CaSn₃/3C-SiC(110) Schottky contact by ML-r2SCAN with HSE06 band edges (remark: this method failed a lab check) -> hole barrier 1.56 eV
VSi₂/ZnO(101̄0) Schottky contact by ML-r2SCAN with HSE06 band edges (remark: this method failed a lab check) -> hole barrier 2.72 eV